Neural-network predictions for real and hypothetical materials (not calculations):

Ba2ZnO2AuCl (I4mm) | ML-r2SCAN | effective hole mass for density of states calculations: 1.5 mₑ
Ba₂Ca₂Sb₂O (#194) | ML-r2SCAN+rVV10 | effective hole mass for density of states calculations: 0.5 mₑ
B7H17ClO2Si (P21) | ML-r2SCAN+rVV10 | effective hole mass for density of states calculations: 11 mₑ
SrYF₅ (#15) | ML-r2SCAN | effective hole mass for density of states calculations: 8 mₑ